# Predictions of a model fitted to DFT

With ML-r²SCAN+rVV10, we obtain for Cs3In2Br6Cl3 in P-3m1, no. 164 a mh* of 1.92 m_0.